Approximate values from a learned model for known or invented materials (not simulated directly):

[ML-r2SCAN meta-GGA] YRuIr in Imma: normalized volume derivative of the magnetic moment, (V/M)(dM/dV) = 7.43
[ML-r2SCAN meta-GGA] Fe2Rh4Pd3 in C2/m: normalized volume derivative of the magnetic moment, (V/M)(dM/dV) = 0.59
[ML-r2SCAN+U] Ba2YCoO5 in P21: normalized volume derivative of the magnetic moment, (V/M)(dM/dV) = 0.06
[ML-r2SCAN+rVV10] Cu2CrTe3 in P21/m: normalized volume derivative of the magnetic moment, (V/M)(dM/dV) = 0.36
[ML-r2SCAN meta-GGA] Cu4Ag3Bi12 in Im-3: normalized volume derivative of the magnetic moment, (V/M)(dM/dV) = 2.99
[ML-r2SCAN+U] Ag2MnF6 in P42/mnm: normalized volume derivative of the magnetic moment, (V/M)(dM/dV) = 0.12
[ML-r2SCAN+U] MgMnTiO4 in Pnma: normalized volume derivative of the magnetic moment, (V/M)(dM/dV) = 0.08
[ML-r2SCAN meta-GGA] Sr2ErCu3O6 in P4/mmm (remark: 4f moments left out): normalized volume derivative of the magnetic moment, (V/M)(dM/dV) = 0.11
[ML-r2SCAN meta-GGA] YMgSc6Cu2Au2 in R3m: normalized volume derivative of the magnetic moment, (V/M)(dM/dV) = 0.41
[ML-r2SCAN+U] Ba2InMoO6 in C2/m: normalized volume derivative of the magnetic moment, (V/M)(dM/dV) = 0.31
[ML-r2SCAN meta-GGA] CaFe10Co6As2P12 in C222: normalized volume derivative of the magnetic moment, (V/M)(dM/dV) = 3.18
[ML-r2SCAN meta-GGA] Rh2Cu3RuSb4 in P-4m2: normalized volume derivative of the magnetic moment, (V/M)(dM/dV) = 4.98